Values estimated by a neural network.

Q: What does ML-DFT-r2SCAN give for Mg2Tl3ZnCo3Ru3 (No. 139)?
A: The real part of the relative permittivity at 633 nm is 0.4.

Task: estimate the ML-DFT-r2SCAN result for Y2MgPd9 (No. 123).
Answer: real part of the relative permittivity at 633 nm 11.8

Q: What does ML-r²SCAN+rVV10 give for Sr2PdCuAs2 (No. 6)?
A: The real part of the relative permittivity at 633 nm is 8.2.

Task: estimate the ML-DFT-r2SCAN result for DyFeSi (No. 62).
Answer: real part of the relative permittivity at 633 nm 2.9

Task: estimate the ML-DFT-r2SCAN result for CaNp2YS4 (No. 10).
Answer: real part of the relative permittivity at 633 nm -1.9

Q: What does ML-DFT-r2SCAN give for Nb2IrPd (No. 139)?
A: The real part of the relative permittivity at 633 nm is -4.6.

Q: What does ML-DFT-r2SCAN give for Ba5Ca4Sc2Ga6Ag6 (No. 123)?
A: The real part of the relative permittivity at 633 nm is -4.0.

Task: estimate the ML-DFT-r2SCAN result for LaHfTaPd2 (I-4m2).
Answer: real part of the relative permittivity at 633 nm -1.3

Q: What does ML-DFT-r2SCAN give for Pt2P (No. 62)?
A: The real part of the relative permittivity at 633 nm is 3.9.

Q: What does ML-DFT-r2SCAN give for MnAuAl (No. 194)?
A: The real part of the relative permittivity at 633 nm is -1.7.

Q: What does ML-DFT-r2SCAN give for CaTl (No. 123)?
A: The real part of the relative permittivity at 633 nm is -11.0.

Q: What does ML-DFT-r2SCAN give for BaAl2Si2 (No. 63)?
A: The real part of the relative permittivity at 633 nm is 20.5.

Task: estimate the ML-DFT-r2SCAN result for Sr6Ca3La7In24 (Pm-3).
Answer: real part of the relative permittivity at 633 nm -3.8

Task: estimate the ML-DFT-r2SCAN result for RhCoPtZn (F-43m).
Answer: real part of the relative permittivity at 633 nm -1.0

Q: What does ML-DFT-r2SCAN give for BaY2Ag2 (No. 127)?
A: The real part of the relative permittivity at 633 nm is -5.7.

Task: estimate the ML-DFT-r2SCAN result for MgRhCd (P-62m).
Answer: real part of the relative permittivity at 633 nm -5.4